Estimates for ideal, clean interfaces

Crystal	Theory	Remark	Work of separation [J m⁻²]
cubic Pd₃Sn(100) deposited on β-BeO₂H₂(011)	surrogate r2SCAN+rVV10	this method failed a lab check: work of separation	0.63
rock-salt ThP(100) deposited on rhombohedral InF₃(112̄0)	surrogate r2SCAN+rVV10	this method failed a lab check: work of separation	2.11
wurtzite CuI(101̄0) deposited on α-ZnAl₂S₄(111)	surrogate r2SCAN+rVV10	-	0.74
tetragonal Hf₂Ge(101) deposited on cubic Si(100)	surrogate r2SCAN+rVV10	this method failed a lab check: work of separation	3.12
trigonal Ag₂F(011̄1) deposited on hexagonal NaO(101̄0)	surrogate r2SCAN+rVV10	this method failed a lab check: work of separation	1.44
δ-Ni₂Si(100) deposited on orthorhombic PtGe(011)	surrogate r2SCAN+rVV10	-	2.7
tetragonal FePt(100) deposited on tetragonal CuAl₂(101)	surrogate r2SCAN+rVV10	-	3.82
orthorhombic BaGeO₃(001) deposited on monoclinic SrNb₂O₆(101)	surrogate r2SCAN+rVV10	-	0.79
cubic LuMg(110) deposited on perovskite Ti₃AlN(111)	surrogate r2SCAN+rVV10	-	3.01
marcasite-type CuSe₂(010) deposited on NaCl-type NaH(100)	surrogate r2SCAN+rVV10	this method failed a lab check: work of separation	0.36
tetragonal MnF₂(100) deposited on tetragonal AlInAs₂(100) [zincblende (110)]	surrogate r2SCAN+rVV10	-	0.95
orthorhombic Sr₃P₄(110) deposited on cubic RbF(100)	surrogate r2SCAN+rVV10	-	0.51